Estimates, from a fitted model

ML-estimated C_11 [GPa]
Ni(HSe)2, 70
Pd0.85Ni0.15, 227
Ga4In2LaSb7, 89
Ni2O, 244
Ca2Dy2Al8O17, 190
Al0.8Co6.32V0.0176W0.8624, 279
Pr2Ge2O7, 197
Fe0.18Ni0.82, 247
BiAs, 98
GaAl0.9In0.1Sb2, 86
Pt0.71Ru0.29, 414
HoFe2B2C, 317
TiBe4C3, 483
Cr3Fe, 349
ZnP, 140
YRu4Ge12, 224
Cu0.9Ni0.1, 198
Li3SiF7, 67
Fd-3m Ga0.4364Fe0.6546Al1.908O4, 291
Be2SiTe4, 66
WFeCl6, 32.2
ErAl2FeCu2Au, 184
Ta0.08Ni2.3712Al0.88Cu0.6688, 251
Sr5V2Sb2O15, 145
Ti0.41V0.59, 162
Si0.88Ge0.12, 153
ErAl9Co4Si6, 240
CeNi4Ga12, 171
Fm-3m Y0.64Ge0.36O1.909, 220
Pt0.8Au0.2, 321
P2_13 NaCl0.8Ag0.2O3, 46.8
Pd0.91Zr0.09, 257